crystal	theory	result
In0.3125Ga0.6875As0.3125Sb0.6875/Al0.25Ga0.75As0.0625Sb0.9375 on InP(001)	ML-HSE06 + SOC	estimated band gap E_g of In0.3125Ga0.6875As0.3125Sb0.6875 0.379 eV
Zn0.6875Cd0.3125Se–Al0.0625Ga0.9375As0.75P0.25 heterointerface grown on GaSb(110)	ML-HSE06 + SOC	estimated band gap E_g of Zn0.6875Cd0.3125Se 1.19 eV
In0.375Ga0.625P0.125Sb0.875/In0.0625Ga0.9375As0.25Sb0.75 on GaAs(001)	ML-HSE06 + SOC	estimated band gap E_g of In0.375Ga0.625P0.125Sb0.875 0.341 eV
AlP–Ge heterointerface grown on GaP(001)	ML-HSE06 + SOC	estimated band gap E_g of AlP 2.13 eV
In0.125Ga0.875As0.0625Sb0.9375/GaAs0.0625Sb0.9375 on GaSb(001)	ML-HSE06 + SOC	estimated band gap E_g of In0.125Ga0.875As0.0625Sb0.9375 0.416 eV
Al0.625Ga0.375As0.0625Sb0.9375–In0.1875Ga0.8125Sb heterointerface grown on GaSb(001)	ML-HSE06 + SOC	estimated band gap E_g of Al0.625Ga0.375As0.0625Sb0.9375 1.32 eV
Si0.5Ge0.5–GaAs0.75P0.125Sb0.125 heterointerface grown on Si(001)	ML-HSE06 + SOC	estimated band gap E_g of Si0.5Ge0.5 0.81 eV
In0.5Ga0.5As/InAs0.875Sb0.125 on In0.375Al0.625Sb(110)	ML-HSE06 + SOC	estimated band gap E_g of In0.5Ga0.5As 0.103 eV
In0.9375Ga0.0625As–In0.9375Al0.0625As0.5P0.5 heterointerface grown on InAs(001)	ML-HSE06 + SOC	estimated band gap E_g of In0.9375Ga0.0625As 0.272 eV
In0.375Al0.625P/Al0.5Ga0.5As on GaAs(001)	ML-HSE06 + SOC	estimated band gap E_g of In0.375Al0.625P 2.16 eV
Cd0.625Mg0.375Se0.875Te0.125–In0.875Al0.125P heterointerface grown on In0.125Al0.875Sb(001)	ML-HSE06 + SOC	estimated band gap E_g of Cd0.625Mg0.375Se0.875Te0.125 1.74 eV
Cd0.6875Mg0.3125S/Zn0.0625Cd0.9375Se on InAs(001)	ML-HSE06 + SOC	estimated band gap E_g of Cd0.6875Mg0.3125S 2.31 eV
InAs0.1875P0.8125–In0.125Al0.625Ga0.25As0.4375Sb0.5625 heterointerface grown on InP(001)	ML-HSE06 + SOC	estimated band gap E_g of InAs0.1875P0.8125 1.16 eV
Zn0.25Cd0.75Se–Cd0.8125Mg0.1875Se heterointerface grown on InAs(110)	ML-HSE06 + SOC	estimated band gap E_g of Zn0.25Cd0.75Se 1.41 eV
In0.6875Al0.1875Ga0.125P–In0.125Al0.125Ga0.75As0.8125Sb0.1875 heterointerface grown on AlP(001)	ML-HSE06 + SOC	estimated band gap E_g of In0.6875Al0.1875Ga0.125P 1.76 eV
GaAs0.1875Sb0.8125–Hg0.3125Zn0.6875S0.5Se0.125Te0.375 heterointerface grown on GaAs(001)	ML-HSE06 + SOC	estimated band gap E_g of GaAs0.1875Sb0.8125 0.58 eV
In0.4375Ga0.5625Sb–InAs heterointerface grown on In0.5Al0.5Sb(001)	ML-HSE06 + SOC	estimated band gap E_g of In0.4375Ga0.5625Sb 0.195 eV
In0.1875Al0.5625Ga0.25N–GaN heterointerface grown on Cd0.1875Zn0.8125O(0001)	ML-HSE06 + SOC	estimated band gap E_g of In0.1875Al0.5625Ga0.25N 3.25 eV
Hg0.125Cd0.875Se–In0.1875Ga0.8125P heterointerface grown on GaAs(110)	ML-HSE06 + SOC	estimated band gap E_g of Hg0.125Cd0.875Se 0.99 eV
In0.75Al0.25As–In0.3125Ga0.6875As0.25Sb0.75 heterointerface grown on GaSb(001)	ML-HSE06 + SOC	estimated band gap E_g of In0.75Al0.25As 0.61 eV
ZnS0.25Te0.75–CdS heterointerface grown on InP(001)	ML-HSE06 + SOC	estimated band gap E_g of ZnS0.25Te0.75 1.85 eV
Al0.75Ga0.25As–In0.4375Al0.375Ga0.1875P heterointerface grown on Ge(110)	ML-HSE06 + SOC	estimated band gap E_g of Al0.75Ga0.25As 1.93 eV
In0.3125Al0.625Ga0.0625As0.625P0.375–In0.125Al0.1875Ga0.6875N0.75Sb0.25 heterointerface grown on GaAs(001)	ML-HSE06 + SOC	estimated band gap E_g of In0.3125Al0.625Ga0.0625As0.625P0.375 1.95 eV
GaAs0.5Sb0.5–In0.3125Al0.6875As0.8125Sb0.1875 heterointerface grown on InAs0.1875P0.8125(110)	ML-HSE06 + SOC	estimated band gap E_g of GaAs0.5Sb0.5 0.62 eV
In0.125Al0.8125Ga0.0625N–AlN heterointerface grown on GaN(10−10)	ML-HSE06 + SOC	estimated band gap E_g of In0.125Al0.8125Ga0.0625N 4.12 eV
In0.875Ga0.125As–GaAs0.1875Sb0.8125 heterointerface grown on GaSb(001)	ML-HSE06 + SOC	estimated band gap E_g of In0.875Ga0.125As 0.232 eV
In0.3125Ga0.6875P–In0.125Al0.3125Ga0.5625As0.6875P0.3125 heterointerface grown on ZnS0.125Se0.875(001)	ML-HSE06 + SOC	estimated band gap E_g of In0.3125Ga0.6875P 2.05 eV
InP/In0.75Ga0.25As0.75P0.25 on InAs(001)	ML-HSE06 + SOC	estimated band gap E_g of InP 0.99 eV
In0.875Al0.125As0.1875P0.8125–In0.375Al0.125Ga0.5As heterointerface grown on InP(110)	ML-HSE06 + SOC	estimated band gap E_g of In0.875Al0.125As0.1875P0.8125 1.41 eV
Si0.25Ge0.75–Si0.40625Ge0.59375 heterointerface grown on Si(001)	ML-HSE06 + SOC	estimated band gap E_g of Si0.25Ge0.75 0.61 eV
Ge0.875Sn0.125–Ge0.96875Sn0.03125 heterointerface grown on Zn0.0625Cd0.9375S(001)	ML-HSE06 + SOC	estimated band gap E_g of Ge0.875Sn0.125 0.238 eV
In0.8125Ga0.1875As0.4375P0.5625–Al0.3125Ga0.6875As0.625Sb0.375 heterointerface grown on InP(001)	ML-HSE06 + SOC	estimated band gap E_g of In0.8125Ga0.1875As0.4375P0.5625 0.98 eV